Estimates, from a fitted model

Columns: ML-estimated atomic volume Ω [Å³]; ML-estimated highest zone-centre phonon frequency [cm⁻¹]
SiPd5Pt: 14.5 320
SrZn3C4O12: 10.5 1500
Al12Dy5Mg5Mn4Si6: 17.6 400
Pr3Ni13B2: 13.3 480
Li4ZnTeO6 [P2/c]: 9.4 710
Tm2GeS5 [Pnma]: 22 410
MnTi3As5: 17.0 320
TbGa3B4O12: 9.5 1300
Cs3Sc2B3S9: 25 940
Ba7Tl3N2: 35 250
NaP3PbO9: 13.2 1200
CaZn2ReO6: 11.8 800
Al4NiP2H13NO6: 11.1 2900
ZnOsF6: 13.0 650
SrTiF6: 13.7 650
KCrC2: 17.7 1500
MgBr2O6 [P2_1/c]: 14.7 890
Ba2Fe2P2OF2: 17.9 500
BaH5C3SeO6: 11.5 2900
Na2SiS3 [C2/m]: 23 590
ZrV6Ge6: 14.7 360
Sr2CoTi2O7: 13.1 820
BiPb6ClO7: 21 590
PSn2S6: 24 560
In3O: 21 280
TiH7Br4NO6: 14.6 3400
Ca2GaErO5: 13.4 730
Er4Be33Pt16: 11.5 690
FeCu2S4 [Fdd2]: 18.3 390
Li2Al6Pd: 16.4 380
SrCaSeF: 23 260
Ba0.99Sr0.01Dy2CuO5: 13.7 680